Approximate values from a learned model for known or invented materials:

Calculations on Cs2RbMo3F12 [R-3m] with ML-r2SCAN+U yield a mean electron effective mass of 1.27 electron masses.
With ML-r2SCAN, we obtain for Na4WSe4S [No. 62] a mean electron effective mass of 1.67 electron masses.
Calculations on iron platinum oxide (Fe4Pt3O12) [No. 194] with ML-r2SCAN+U yield a mean electron effective mass of 5.3 electron masses.
Calculations on BaCu3Mo4Se4O24 [No. 2] with ML-r2SCAN+U yield a mean electron effective mass of 20.6 electron masses.
Calculations on CPdO4 [No. 109] with ML-r2SCAN yield a mean electron effective mass of 1.24 electron masses.
With ML-r2SCAN+rVV10, we obtain for H31C27BrO3 [Cmcm] a mean electron effective mass of 6.8 electron masses.
Calculations on Yb3Al2Fe5Pb2O17 [No. 230] with ML-HSE06 with spin-orbit coupling where it matters yield a mean electron effective mass of 16.8 electron masses.
With ML-r2SCAN+U+rVV10, we obtain for NbVCl6 [P-31m] a mean electron effective mass of 5.2 electron masses.
Calculations on Ge6H4N6O8Pb3 [No. 15] with ML-r2SCAN+rVV10 yield a mean electron effective mass of 0.87 electron masses.
With ML-r2SCAN, we obtain for YLuO2S [P4mm] a mean electron effective mass of 0.49 electron masses.
Calculations on lead tin iodide (PbSnI4) [No. 12] with ML-r2SCAN+rVV10 yield a mean electron effective mass of 0.37 electron masses.
With ML-r2SCAN+rVV10, we obtain for Cs3K3Sc4Al2Se12 [No. 12] a mean electron effective mass of 1.28 electron masses.
With ML-r2SCAN, we obtain for KRb2Zn3Pd3F15 [No. 65] a mean electron effective mass of 3.9 electron masses.
Calculations on Sb2Si2O7 [No. 12] with ML-r2SCAN yield a mean electron effective mass of 0.76 electron masses.
Calculations on Rb2PuMg2CrTe5S [P2/m] with ML-r2SCAN+rVV10 yield a mean electron effective mass of 6.5 electron masses.
With ML-r2SCAN+rVV10, we obtain for the Cs-Rb-Zn-Bi compound Cs2Rb2ZnBi2 [No. 166] a mean electron effective mass of 0.208 electron masses.